{"compound": "Y0.55Sc0.45O1.5 glass", "method": "ML-r2SCAN+rVV10", "remark": "a learned potential made the glass", "density ρ [g/cm^3]": 4.61}
{"compound": "Fe0.73O0.2P0.07 glass", "method": "ML-r2SCAN", "remark": "a learned potential made the glass", "density ρ [g/cm^3]": 6.78}
{"compound": "Al0.71Ti0.19Sc0.1O1.59 glass", "method": "ML-r2SCAN+rVV10", "remark": "a learned potential made the glass", "density ρ [g/cm^3]": 3.41}
{"compound": "amorphous Mg51Zn43In6 oxide", "method": "ML-r2SCAN+rVV10", "remark": "a learned potential made the glass", "density ρ [g/cm^3]": 4.36}
{"compound": "amorphous Zr67La21Nb12 oxide", "method": "ML-r2SCAN+rVV10", "remark": "a learned potential made the glass", "density ρ [g/cm^3]": 5.61}
{"compound": "niobium titanium oxynitride glass (Ti/(Nb+Ti) = 0.31, N/(N+O) = 0.48)", "method": "ML-r2SCAN+rVV10", "remark": "a learned potential made the glass", "density ρ [g/cm^3]": 4.90}
{"compound": "silicon barium oxynitride glass (Ba/(Si+Ba) = 0.28, N/(N+O) = 0.42)", "method": "ML-r2SCAN+rVV10", "remark": "a learned potential made the glass", "density ρ [g/cm^3]": 3.71}
{"compound": "amorphous Al40Zr32In28 oxide", "method": "ML-r2SCAN+rVV10", "remark": "a learned potential made the glass", "density ρ [g/cm^3]": 5.04}
{"compound": "Se0.63Ge0.25As0.12 glass", "method": "ML-r2SCAN+rVV10", "remark": "a learned potential made the glass", "density ρ [g/cm^3]": 4.21}
{"compound": "aluminum boron oxynitride glass (B/(Al+B) = 0.2, N/(N+O) = 0.16)", "method": "ML-r2SCAN+rVV10", "remark": "a learned potential made the glass", "density ρ [g/cm^3]": 2.93}
{"compound": "Ti0.38Hf0.31Al0.31O1.85 glass", "method": "ML-r2SCAN+rVV10", "remark": "a learned potential made the glass", "density ρ [g/cm^3]": 5.71}
{"compound": "silicon calcium boron oxynitride glass (Ca/(Si+Ca+B) = 0.29, B/(Si+Ca+B) = 0.11, N/(N+O) = 0.45)", "method": "ML-r2SCAN+rVV10", "remark": "a learned potential made the glass", "density ρ [g/cm^3]": 2.74}
{"compound": "Te0.73As0.09Ge0.09In0.09 glass", "method": "ML-r2SCAN+rVV10", "remark": "a learned potential made the glass", "density ρ [g/cm^3]": 5.58}
{"compound": "Al0.68Na0.21Si0.11O1.34 glass", "method": "ML-r2SCAN+rVV10", "remark": "a learned potential made the glass", "density ρ [g/cm^3]": 2.76}
{"compound": "amorphous Si40Hf35Zr25 oxynitride with 13% N", "method": "ML-r2SCAN+rVV10", "remark": "a learned potential made the glass", "density ρ [g/cm^3]": 5.69}
{"compound": "Ca0.39Al0.33Hf0.28O1.45 glass", "method": "ML-r2SCAN+rVV10", "remark": "a learned potential made the glass", "density ρ [g/cm^3]": 4.99}
{"compound": "Se0.79Zr0.16Ag0.05 glass", "method": "ML-r2SCAN+rVV10", "remark": "a learned potential made the glass", "density ρ [g/cm^3]": 4.84}
{"compound": "hafnium aluminum scandium yttrium oxynitride glass (Al/(Hf+Al+Sc+Y) = 0.22, Sc/(Hf+Al+Sc+Y) = 0.09, Y/(Hf+Al+Sc+Y) = 0.08, N/(N+O) = 0.18)", "method": "ML-r2SCAN+rVV10", "remark": "a learned potential made the glass", "density ρ [g/cm^3]": 7.73}
{"compound": "Hf0.62Ti0.23La0.15O1.93 glass", "method": "ML-r2SCAN+rVV10", "remark": "a learned potential made the glass", "density ρ [g/cm^3]": 7.77}
{"compound": "amorphous La51B49 oxynitride with 38% N", "method": "ML-r2SCAN+rVV10", "remark": "a learned potential made the glass", "density ρ [g/cm^3]": 5.05}
{"compound": "Ti0.92Lu0.08O1.96 glass", "method": "ML-r2SCAN+rVV10", "remark": "a learned potential made the glass", "density ρ [g/cm^3]": 4.42}
{"compound": "Si0.46Zr0.28B0.26O1.87 glass", "method": "ML-r2SCAN+rVV10", "remark": "a learned potential made the glass", "density ρ [g/cm^3]": 3.01}
{"compound": "amorphous Na78Si22 oxide", "method": "ML-r2SCAN+rVV10", "remark": "a learned potential made the glass", "density ρ [g/cm^3]": 2.76}
{"compound": "Sn0.53Zn0.35Ge0.12O1.65 glass", "method": "ML-r2SCAN+rVV10", "remark": "a learned potential made the glass", "density ρ [g/cm^3]": 6.09}